At the ML-r2SCAN with HSE06 band edges level, cadmium incorporated on the calcium sublattice in SrCaO2 (I41/amd) (remark: further charges may be stable) shows an acceptor ionization energy (0/−1) of 4.71 eV.